Machine-learning estimates, not calculations

| Formula | Theory | Remark | Work of separation W_sep [J/m2] |
|---|---|---|---|
| cubic NdSe(100) on top of monoclinic BaBiO3(10-1) | estimated r2SCAN+rVV10 | this method failed a lab check: work of separation | 2.78 |
| Pnma IrGe(001) on P4/mmm PdHg(111) | estimated r2SCAN+rVV10 | - | 2.43 |
| tetragonal TaMoN(001) on top of L12 NbRh3(111) | estimated r2SCAN+rVV10 | - | 2.7 |
| cubic Tl2PtCl6(111) on top of monoclinic Lu2SiO5(10-1) | estimated r2SCAN+rVV10 | - | 0.53 |
| bcc Na(100) on top of cubic YZn(111) | estimated r2SCAN+rVV10 | - | 1.11 |
| tetragonal Zr2Si(101) on top of hexagonal Ti2GaC(0001) | estimated r2SCAN+rVV10 | - | 3.55 |
| Fddd TiSi2(001) on I4/mmm VNi3(112) | estimated r2SCAN+rVV10 | - | 4.98 |
| CuZn(110)/FeB-type TiSi(110) | estimated r2SCAN+rVV10 | this method has passed no lab check, and failed one on pairs that react | 2.47 |
| Pd(111)/rock salt-type LiCl(001) | estimated r2SCAN+rVV10 | this method failed a lab check: a work of adhesion's change between two substrates | 0.58 |
| P6/mmm LaGa2(10-12) on I41/amd Mo2N(001) | estimated r2SCAN+rVV10 | - | 2.59 |
| trigonal CaMg2Sb2(0001) on top of rhombohedral Ba2NF(01-12) | estimated r2SCAN+rVV10 | - | 0.71 |
| Pnma Nb2C(100) on P4/mbm Hf3Ge2(111) | estimated r2SCAN+rVV10 | - | 4.1 |
| trigonal GeO2(10-11) on top of cubic BeSe(110) | estimated r2SCAN+rVV10 | - | 0.69 |
| rhombohedral Sr3P2O8(01-12) on top of orthorhombic Y3GaO6(110) | estimated r2SCAN+rVV10 | - | 1.6 |
| cubic RhSi(100) on top of delafossite PtCoO2(11-20) | estimated r2SCAN+rVV10 | - | 2.4 |
| Fm-3m PtIn2(111) on Fm-3m Na2Te(111) | estimated r2SCAN+rVV10 | this method failed a lab check: work of separation | 0.47 |